According to ML-r²SCAN+rVV10, (TiO2)0.68(HfO2)0.32 glass (remark: a learned potential made the glass) has a density of 5.8 g/cm³.
At the ML-r²SCAN level, Co52Ti25Si5B18 glass (remark: a learned potential made the glass) shows a density of 6.9 g/cm³.